Approximate values from a learned model.

With ML-r²SCAN+rVV10, we obtain for a-Si<sub>0.75</sub>B<sub>0.13</sub>Hf<sub>0.12</sub>O<sub>1.94</sub> (remark: a learned potential made the glass) a density of 2.9 g cm⁻³.
With ML-r²SCAN with HSE06 band edges, we obtain for a gallium-on-germanium antisite (Ga<sub>Ge</sub>) in monoclinic BaGa<sub>2</sub>Ge<sub>2</sub>S<sub>8</sub> (space group C2/m) (remark: further charges may be stable) a trap level E<sub>t</sub> − E<sub>v</sub> (0/−1) of 0.9 eV.
With ML-r²SCAN+rVV10 with HSE06 band edges, we obtain for the interface between Mo(110) and YAlO<sub>3</sub>(010) a Schottky barrier Φ<sub>n</sub> of 3.5 eV.
With ML-DFT (r2SCAN), we obtain for Na3Mn2Ga6CuO12 (space group P-1) (remark: without LO-TO splitting) a maximum zone-center phonon frequency (no LO-TO splitting) of 664 1/cm.
With ML-DD-r²SCANH with spin-orbit coupling, we obtain for triclinic Cs<sub>2</sub>Ag<sub>3</sub>P<sub>3</sub>Se<sub>2</sub>O<sub>19</sub> (space group P-1) a predicted E<sub>g</sub> of 4.2 eV.
Calculations on orthorhombic La<sub>6</sub>VSe<sub>2</sub>O<sub>18</sub> (space group P2<sub>1</sub>2<sub>1</sub>2<sub>1</sub>) with ML-hybrid DFT (HSE06) yield a predicted E<sub>g</sub> of 3.2 eV.
Calculations on the LaNi<sub>2</sub>(111)/Sc<sub>2</sub>O<sub>2</sub>S(0001) interface with ML-r²SCAN+rVV10 (remark: this method failed a lab check) yield a work of separation of 1.3 J/m2.
Calculations on the interface between Li(110) and BiOCl(001) with ML-r²SCAN+rVV10 (remark: this method failed a lab check) yield a work of separation of 0.8 J/m2.
Calculations on AlGaAs<sub>2</sub>(001) covered by YRh with ML-r²SCAN with HSE06 band edges (remark: this method failed a lab check) yield a Schottky barrier Φ<sub>n</sub> of 0.6 eV.
With ML-HSE06 + spin-orbit coupling, we obtain for the GaSb/In<sub>0.125</sub>Al<sub>0.0625</sub>Ga<sub>0.8125</sub>As heterojunction, strained to InAs (001) (remark: this method failed a lab check) a conduction-band offset (In<sub>0.125</sub>Al<sub>0.0625</sub>Ga<sub>0.8125</sub>As minus GaSb) of -0.7 eV.
Calculations on the (010) surface of Bi(TeO3)I (space group P21/c) with ML-r²SCAN+rVV10 yield an E<sub>vac</sub> − E<sub>VBM</sub> of 6.5 eV.
Calculations on monoclinic Zr<sub>4</sub>O<sub>5</sub>N<sub>2</sub> (space group Cm) with ML-hybrid DFT (HSE06) yield a predicted E<sub>g</sub> of 4.1 eV.